Output of a DFT surrogate.

When CaLa2GeC (R-3m) is calculated with ML-r2SCAN meta-GGA, the plasma frequency is 0.94 eV.
When UO2(H2SbO4)2·H2O (C2/c) is calculated with ML-r2SCAN+rVV10, the modulus of rigidity is 26.2 GPa.
When melt-quenched amorphous 75SiO2–15Ta2O5–10B2O3 (mol%) is calculated with ML-r2SCAN+rVV10 (remark: a learned potential made the glass), the density is 3.53 g/cm^3.
When melt-quenched amorphous Ge35S11Se54 is calculated with ML-r2SCAN+rVV10 (remark: a learned potential made the glass), the density is 4.08 g/cm^3.
When monolayer Bi2Se3 on Al(100) is calculated with ML-r2SCAN+rVV10, the unrelaxed work of separation W_sep is 0.55 J/m².
When Au3Sr on amorphous Al2O3 is calculated with ML-r2SCAN meta-GGA (remark: a learned potential made the glass), the unrelaxed work of separation is 1.34 J/m².
When the point defect Ca_{i} in WO(P2O7) (C2/m) is calculated with ML-r2SCAN+rVV10 with HSE06 band edges (remark: further charges may be stable), the (0/+1) donor level above the valence band is 3.00 eV.
When CdCN2(01-12) (R-3m) deposited on Sr3As4(110) (Fdd2) is calculated with ML-r2SCAN+rVV10 with HSE06 band edges, the valence band discontinuity ΔEv (positive if higher in CdCN2) is -1.18 eV.